ML-hybrid DFT (HSE06) predicts that La2CdZnTi2O9 (P21/c) has an ε$_s$ of 51.9. ML-DFT (r2SCAN) gives CdAl4As4Se (R3m) an ε$_s$ of 10.2. ML-r²SCAN+U and HSE06 predicts that KFe(SO$_4$)$_2$ (C2/m) has an ε$_s$ of 8.1. ML-r²SCAN+rVV10 and PBEsol+U predicts that Sr2Mg2Sb2O (P63/mmc) has an ε$_s$ of 15.4. ML-r²SCAN and r²SCAN+rVV10 gives strontium calcium arsenide (SrCa$_2$As$_2$) (P-3m1) an ε$_s$ of 13.0. ML-r²SCAN+U and HSE06 gives SrCa$_2$Cu$_2$AgF$_{12}$ (P-1) an ε$_s$ of 7.9. ML-r²SCAN+U and HSE06 predicts that bismuth titanium oxide (BiTi$_2$O$_5$) (Pbam) has an ε$_s$ of 47.9. ML-DFT (r2SCAN) predicts that TiPN$_3$ (P2$_1$) has an ε$_s$ of 25.6.